Machine-learning estimates, not calculations

Crystal  Method  Remark  Work of separation [J/m²]
rhombohedral HgIn(01-12)/rhombohedral KTbS<sub>2</sub>(10-14) junction  surrogate r2SCAN+rVV10  this method failed a lab check: work of separation  0.6